Estimated by a model fitted to DFT

{"compound": "baddeleyite-type hafnia", "system": "W_Hf–P_Hf center", "method": "ML-hybrid DFT (HSE06)", "remark": "shallow levels aren't counted", "(+3/+2) defect level above the top of the valence band [eV]": 2.87}
{"compound": "zinc blende gallium(III) phosphide", "space_group": "F-43m", "system": "Te_P–Al_Ga center", "method": "surrogate hybrid DFT (HSE06)", "binding energy Eb (neutral pair from neutral constituents, energy released on pairing) [eV]": 0.01}
{"compound": "monoclinic zirconium dioxide", "space_group": "P2_1/c", "system": "interstitial Zn (Zn_i) diffusion, doubly positive", "method": "ML-estimated DFT (r2SCAN)", "migration barrier [eV]": 2.22}
{"compound": "4H-silicon carbide", "system": "Mg_Si–In_C center", "method": "estimated hybrid DFT (HSE06)", "binding energy Eb (Fermi level at the conduction band minimum, energy released on pairing) [eV]": -0.97}
{"compound": "corundum (aluminum oxide)", "system": "Mn_i–Be_Al center", "method": "ML-predicted hybrid DFT (HSE06)", "binding energy Eb (Be_Al^-1 + Mn_i^-1 -> (Be_Al–Mn_i)^-2, energy released on pairing) [eV]": 0.13}
{"compound": "A-lanthana", "system": "Zr_La–Ta_La center", "method": "ML-predicted hybrid DFT (HSE06)", "binding energy Eb (neutral pair from neutral constituents, energy released on pairing) [eV]": 0.4}
{"compound": "α-quartz SiO2", "space_group": "P3221", "system": "Ca on Si's site next to interstitial O", "method": "ML-predicted hybrid DFT (HSE06)", "remark": "shallow levels aren't counted", "(+2/+1) defect level above the top of the valence band [eV]": 1}
{"compound": "molybdenite (molybdenum disulphide)", "space_group": "P6_3/mmc", "system": "P_Mo–Nb_Mo center", "method": "ML-hybrid DFT (HSE06)", "binding energy Eb (Nb_Mo^-1 + P_Mo^0 -> (Nb_Mo–P_Mo)^-1, energy released on pairing) [eV]": 0.03}
{"compound": "rutile GeO2", "space_group": "P42/mnm", "system": "P on O's site next to Y on Ge's site", "method": "ML-predicted hybrid DFT (HSE06)", "binding energy Eb (neutral pair from neutral constituents, energy released on pairing) [eV]": 1.42}
{"compound": "beta-Ga2O3", "space_group": "C2/m", "system": "S on O's site next to W on Ga's site", "method": "ML-hybrid DFT (HSE06)", "binding energy Eb (S_O^0 + W_Ga^+3 -> (S_O–W_Ga)^+3, energy released on pairing) [eV]": -0.11}
{"compound": "wurtzite aluminum nitride", "system": "O_i–Hf_Al center", "method": "estimated hybrid DFT (HSE06)", "remark": "shallow levels aren't counted", "(+1/-1) defect level above the top of the valence band [eV]": 2.43}
{"compound": "orthorhombic Si2N2O (disilicon dinitride oxide)", "space_group": "Cmc2_1", "system": "H_i–Zn_Si center", "method": "estimated hybrid DFT (HSE06)", "binding energy Eb (Zn_Si^-1 + H_i^+1 -> (Zn_Si–H_i)^0, energy released on pairing) [eV]": 1.7}
{"compound": "diamond cubic silicon", "system": "Mn_i–Co_Si center", "method": "surrogate hybrid DFT (HSE06)", "binding energy Eb (neutral pair from neutral constituents, energy released on pairing) [eV]": 1.52}
{"compound": "h-boron nitride", "system": "W_B–Ge_B center", "method": "surrogate hybrid DFT (HSE06)", "binding energy Eb (Ge_B^+1 + W_B^+1 -> (Ge_B–W_B)^+2, energy released on pairing) [eV]": -0.41}
{"compound": "cubic MgO (magnesia)", "space_group": "Fm-3m", "system": "N_i–Sr_Mg center", "method": "ML-hybrid DFT (HSE06)", "binding energy Eb (Sr_Mg^0 + N_i^0 -> (Sr_Mg–N_i)^0, energy released on pairing) [eV]": 0.19}
{"compound": "diamond-cubic germanium", "space_group": "Fd-3m", "system": "V_Ge–Te_Ge center", "method": "ML-estimated hybrid DFT (HSE06)", "remark": "shallow levels aren't counted", "(-1/-2) defect level above the top of the valence band [eV]": 0.43}